Estimates only: a machine-learned model predicted what each named method would give, and no value below is a calculation or measurement. Some random noise has been added.

Note on one Li atom in an interstitial position in the interfacial region of Mo3Ge/Si(110) (remark: an idealized interface): segregation energy with ML-predicted r2SCAN is -0.5 eV.
With the ML-predicted r2SCAN+rVV10 functional, the work of separation (relaxed, with the impurity staying on whichever surface gives the lower energy) for Mo-ended Mo2B(001) (CuAl2 structure) coated with Sn(100), with 13.1 atoms/nm² of H at the boundary (remark: this method has passed no lab check, and failed one on pairs that react) works out to 1.0 J/m².
This section concerns an overlayer of Ag(111) on Mo-ended Mo2B(001) (CuAl2 structure) with N at 13.1 atoms per nm² at the buried interface (remark: this method has passed no lab check, and failed one on pairs that react), whose relaxed adhesion energy (work per area to split the interface, minimized over which surface keeps the impurity) in ML-predicted r2SCAN+rVV10 is 1.08 J/m².
The entry for an extra Fe atom between lattice sites at an interface site in the amorphous B0.9Hf0.1O1.55/Si(001) stack (remark: an idealized interface; a learned potential made the glass) records the ML-predicted r2SCAN segregation energy per dopant atom as about 0.19 eV.
